Machine-learning estimates, not calculations

Formula; Theory; Remark; Work of separation [J/m²]
Ta2Ni (110)/CaAgP (10-10) interface; estimated r2SCAN+rVV10; this method failed a lab check: work of separation; 3.1
PdSi (011)/SnO2 (101) interface; estimated r2SCAN+rVV10; this method failed a lab check: work of separation; 2.06
Fm-3m CoO(100) on F-43m AlSb(110); estimated r2SCAN+rVV10; -; 0.82
FeSn (20-21)/Hf2Si (101) interface; estimated r2SCAN+rVV10; -; 3.03
Sr2NBr (10-14)/Sr2NI (10-14) interface; estimated r2SCAN+rVV10; -; 1.05
ZnTe (110)/NaHF2 (11-20) interface; estimated r2SCAN+rVV10; -; 0.35
BaAg5 (0001)/tetragonal HfO2 (100) interface; estimated r2SCAN+rVV10; this method failed a lab check: work of separation; 1.3
Pt3Te4 (0001)/Ba3SnO (111) interface; estimated r2SCAN+rVV10; -; 1.35
ScAl3 (111)/Bi2Te2S (0001) interface; estimated r2SCAN+rVV10; this method failed a lab check: work of separation; 0.63
Hf2Ge (112)/BaSiO3 (001) interface; estimated r2SCAN+rVV10; this method failed a lab check: work of separation; 1.7
TaB (001)/Au (111) interface; estimated r2SCAN+rVV10; -; 3.12
KNdS2 (0001)/tetragonal GeO2 (100) interface; estimated r2SCAN+rVV10; -; 0.33
CoSi (100)/PdHg (110) interface; estimated r2SCAN+rVV10; -; 2.4
Ag (111)/CaZnF4 (101) interface; estimated r2SCAN+rVV10; this method failed a lab check: work of separation; 0.62
FePt (101)/ZrRh3 (100) interface; estimated r2SCAN+rVV10; -; 4.06
P63/mmc BaNiO3(10-10) on Pbam Ca2SnO4(010); estimated r2SCAN+rVV10; -; 1.68